compound  symmetry  system  method  ionization energy [eV]
monoclinic AuVO4(110) slab  C2/c  from the bulk band edges  ML-HSE06 hybrid DFT  8.95